Every entry in this file is a machine-learned estimate of what the listed functional would return, not a calculated or measured result. Some random noise has been added.

Our ML-estimated DFT-r2SCAN estimate of the best-site segregation energy for an interface between Yb3Ge5 (AlB2 type with ordered vacancies) and Si (111) containing the iron interstitial (remark: an idealized interface) is -0.76 eV.
With exchange and correlation described by ML-estimated DFT-HSE06, the Eb for neutral pair from neutral constituents (> 0 is attractive) for the C_i-Hf_i complex in h-BN is 4.6 eV.
For reference, the ML-estimated DFT-HSE06 pairing energy (neutral defects, positive if bound) for a vacancy of O next to Co on Sn's site in rutile SnO2 (P42/mnm) is 2.32 eV.
Note that the ML-estimated DFT-r2SCAN relaxed film-substrate work of separation for Cd (0001) on RhSi (001) with 1.8e14 chlorine atoms per square centimetre where the two meet (remark: not checked against measurements) is 1.0 J/m².
